Within ML-r²SCAN+rVV10 with HSE06 band edges, Pca21 ZrO2(210) on Cmc21 Si2N2O(110), fit 2 is found to have an Ev(ZrO2) - Ev(Si2N2O) of -1.2 eV.

Within ML-r²SCAN+rVV10 with HSE06 band edges, Fm-3m BaTe(100) on Fd-3m Si(110) is found to have an Ev(BaTe) - Ev(Si) of -1.0 eV.

P42/nmc ZrO2(001) on I-43d Bi4Si3O12(100), fit 2 was studied in ML-r²SCAN+rVV10 with HSE06 band edges, where its Ev(ZrO2) - Ev(Bi4Si3O12) equals -0.8 eV.

a monoclinic arsenic trisulfide (010)/hexagonal BaAgP(11-20) junction was studied in ML-r²SCAN+rVV10 with HSE06 band edges, where its Ev(As2S3) - Ev(BaAgP) equals -1.7 eV.

Within ML-r²SCAN+rVV10 with HSE06 band edges, a monoclinic Cu2SiSe3(010)/hexagonal molybdenum disulfide (0001) junction is found to have an Ev(Cu2SiSe3) - Ev(MoS2) of 0.0 eV.

a rhombohedral RbTmS2(10-14)/cubic barium fluoride (111) junction was studied in ML-r²SCAN+rVV10 with HSE06 band edges (remark: 4f levels left out), where its Ev(RbTmS2) - Ev(BaF2) equals 4.6 eV.

Within ML-r²SCAN+rVV10 with HSE06 band edges, I-42d ZnGeP2(110) on P6222 CrSi2(10-10) is found to have an Ev(ZnGeP2) - Ev(CrSi2) of -0.3 eV.

a hexagonal boron nitride (0001)/cubic barium sulfide (100) junction, coincidence cell 2 was studied in ML-r²SCAN+rVV10 with HSE06 band edges, where its Ev(BN) - Ev(BaS) equals -1.8 eV.

P21/c SrBiO3(011) on Pca21 CoAsS(010) was studied in ML-r²SCAN+rVV10 with HSE06 band edges, where its Ev(SrBiO3) - Ev(CoAsS) equals 0.3 eV.

a tetragonal lead titanate (100)/hexagonal copper scandium oxide (11-20) junction was studied in ML-r²SCAN+rVV10 with HSE06 band edges, where its Ev(PbTiO3) - Ev(CuScO2) equals -0.8 eV.

a hexagonal ScAl3C3(0001)/4H-CdBr2(0001) junction was studied in ML-r²SCAN+rVV10 with HSE06 band edges, where its Ev(ScAl3C3) - Ev(CdBr2) equals 4.0 eV.

a trigonal selenium(10-10)/hexagonal molybdenum ditelluride (0001) junction was studied in ML-r²SCAN+rVV10 with HSE06 band edges, where its Ev(Se) - Ev(MoTe2) equals -0.2 eV.

Within ML-r²SCAN+rVV10 with HSE06 band edges, a hexagonal potassium bismuthide (10-11)/silicon carbide (111)A [F-43m] junction, coincidence cell 2 is found to have an Ev(K3Bi) - Ev(SiC) of 0.8 eV.

a cubic rubidium bromide (100)/rhombohedral La4Ti3O12(10-14) junction was studied in ML-r²SCAN+rVV10 with HSE06 band edges, where its Ev(RbBr) - Ev(La4Ti3O12) equals -0.6 eV.

Within ML-r²SCAN+rVV10 with HSE06 band edges, a tetragonal strontium hydride bromide (001)/cubic barium stannate (110) junction, coincidence cell 2 is found to have an Ev(SrHBr) - Ev(BaSnO3) of 1.1 eV.

Within ML-r²SCAN+rVV10 with HSE06 band edges, a monoclinic strontium metaniobate (010)/β-YSF(0001) junction is found to have an Ev(SrNb2O6) - Ev(YSF) of -1.6 eV.